ML estimates for known or invented materials.

Calculations on a (131) slab of Ge2SnO6 (C2/m, no. 12) with ML-r2SCAN yield an ionization energy of 7.81 eV.
With ML-r2SCAN, we obtain for a (310) slab of Hf5RuSb2 (I4/mcm, no. 140) a surface energy of 1.42 J/m2.
Calculations on Ba9Ti2Al2PbO20 (P63/m) with ML-r2SCAN yield an electronic permittivity of 3.98.
Calculations on Sc6Co (Cmcm, no. 63) with ML-r2SCAN yield a formation energy of -0.03 eV/atom.
With ML-r2SCAN+rVV10, we obtain for monolayer PbI2 on Rh(110) a unrelaxed work of separation of 1.74 J/m².
With ML-r2SCAN, we obtain for a (100) slab of TiGdW2 (Immm, no. 71) a surface energy of 1.93 J/m2.
Calculations on amorphous SiO2/HfO2 with an oxide layer of 75% V and 25% Ce with ML-r2SCAN (remark: a learned potential made the glass; this method failed a lab check; the HfO2 is largely crystalline) yield a threshold shift of -0.356 V.
With ML-r2SCAN, we obtain for Mg2Pb3Ga (I4/mmm) a formation energy of 0.02 eV/atom.